Machine-learning estimates, not calculations

Task: estimate the ML-estimated HSE06 result for the S_O–W_Hf center in orthorhombic HfO₂ in Pca2₁.
Answer: Eb ((S_O–W_Hf)⁶⁻ formed from S_O⁰ + W_Hf⁶⁻, > 0 is attractive) 1.1 eV

Task: estimate the estimated HSE06 result for Al on Si's site next to interstitial vanadium (V, which isn't a vacancy) in diamond cubic Si in Fd-3m.
Answer: Eb (Fermi energy at the valence band edge, > 0 is attractive) 1.19 eV